Surrogate-model predictions

compound; functional; remark; work of separation W_sep [J m-2]
I4/mmm MoSi2 (101) on top of Pnma PbCl2 (101); ML-r2SCAN+rVV10; this method failed a lab check: work of separation; 0.9